Values estimated by a neural network for real and hypothetical materials (not simulated directly)

formula  symmetry  case  method  remark  result
Cr2B  #140  neutral vacancy on the B sublattice, B-rich  ML-r2SCAN  -  defect formation energy 2.80 eV
ZnBeGe2N4  #82  substitutional Mn on the Ge site  ML-r2SCAN with HSE06 band edges  further charges may be stable  transition level above valence band (+1/0) 1.48 eV
Li2SrCu2N2  #161  -  ML-r2SCAN+rVV10  -  shear modulus 41.5 GPa
Ca15Ge9O32  #1  -  ML-r2SCAN  without LO-TO splitting  top optical phonon 840 cm⁻¹
MgHg2Se3  Cmc21  at 300 K  ML-r2SCAN+rVV10  -  isotopically pure lattice thermal conductivity 0.44 W/(m K)
amorphous Ti-Sr-O (cation ratio Ti:Sr = 90:10)  -  -  ML-r2SCAN+rVV10  a learned potential made the glass  Young's modulus 113 GPa
AgMoF6  #12  -  ML-r2SCAN+U  -  mean electron mass 10.6 electron masses
Na3Ba2B6O12F  #176  at 300 K  ML-r2SCAN  -  isotopically pure lattice thermal conductivity 1.15 W/(m K)
Y2Ga3Al  #69  (110) slab  ML-RPBE  -  adsorption energy of N by RPBE -0.90 eV
TaAgBAl  #47  -  ML-r2SCAN  -  energy of formation -0.23 eV per atom
Ga2AsP  #115  vacancy-mediated Ga self-diffusion, ion charge: 3, path: the easiest  ML-r2SCAN on a learned potential's paths  -  migration barrier 1.90 eV
ZrN on top of c-BN (110)  -  -  ML-r2SCAN with HSE06 band edges  this method failed a lab check  electron barrier 2.78 eV
K3MoO4Cl  P21  -  ML-r2SCAN  -  shear modulus 11.3 GPa
MgGa2H2F6  #12  (20-1) slab, from the bulk band edges  ML-r2SCAN+rVV10  -  ionization potential 9.27 eV
Bi3AsTe6  #6  -  ML-r2SCAN  -  shear modulus 12.0 GPa
orthorhombic BaTiO3 (100) covered by cubic Mg2Sn (111), fit 4  -  -  ML-r2SCAN+rVV10 with HSE06 band edges  -  valence offset (film less substrate) 3.64 eV